formula; space group; functional; G [GPa]
K2Ca2O3; P21/c; ML-r2SCAN meta-GGA; 19.4
trigonal Al16Ti16Hf15Ca; P-3m1; ML-r2SCAN meta-GGA; 70
tetragonal BaBeZn4Sb2Pd; P4/nmm; ML-r²SCAN+rVV10; 28.9
hexagonal Bi3Ni12Co7; P6_3/mmc; ML-r2SCAN meta-GGA; 47.2
LaCoN3; P4bm; ML-r2SCAN meta-GGA; 40.6
monoclinic Ir3LaP; Cm; ML-r2SCAN meta-GGA; 69
tetragonal Ba4NTe2; I4/mmm; ML-r²SCAN+rVV10; 17.4
monoclinic MgCuYTe3; P2_1/m; ML-r²SCAN+rVV10; 22.5
hexagonal ZrTaCAs; P6_3mc; ML-r2SCAN meta-GGA; 135
monoclinic IrCuTe4; P2_1/c; ML-r2SCAN meta-GGA; 47.4
orthorhombic RhCuPb2O5; Pmn2_1; ML-r2SCAN meta-GGA; 37.4
Ta6Nb5As7N6; R-3; ML-DFT (PBEsol); 95
cubic Pt5NiCo5Mn2; P-43m; ML-r2SCAN meta-GGA; 82
triclinic Cu3Ga7Mg4Ca4; P1; ML-r2SCAN meta-GGA; 30.8
hexagonal MnV3Ta2; P6_3/mmc; ML-r2SCAN meta-GGA; 100
V2CoRh9; P4/mmm; ML-DFT (PBEsol); 158
tetragonal In2Nb7Ti14B17; P4/mbm; ML-r2SCAN meta-GGA; 148
monoclinic BaBS3; P2_1/c; ML-r²SCAN+rVV10; 13.3
tetragonal Y5Te4O; I4/m; ML-r²SCAN+rVV10; 32.2
tetragonal Fe3Hf2Sc; P4/mmm; ML-r2SCAN meta-GGA; 73
tetragonal RuZrPb2O6; P4mm; ML-r²SCAN+U; 53
orthorhombic Al5Ga6Mn; Cmmm; ML-r2SCAN meta-GGA; 24.6
trigonal AlSc2Mg2Ge3; P3m1; ML-r2SCAN meta-GGA; 43.3
trigonal Be3Ni2Co; P-3m1; ML-r2SCAN meta-GGA; 139
cubic Al16Ni13; I-43m; ML-r2SCAN meta-GGA; 82
tetragonal PtLa2CaSr; P4/mmm; ML-r2SCAN meta-GGA; 16.8
tetragonal Al4Ni5Mn; P4/mmm; ML-r2SCAN meta-GGA; 72
triclinic B2P2H10; P1; ML-r²SCAN+rVV10; 5.5
monoclinic BaF6; C2/m; ML-r²SCAN+rVV10; 12.1
Mg2TiTe4In; P4/mmm; ML-r2SCAN meta-GGA; 28.5
trigonal GaTiMgB3; P-3m1; ML-r2SCAN meta-GGA; 90
monoclinic Te8P7RhSe8; Pm; ML-r²SCAN+rVV10; 13.7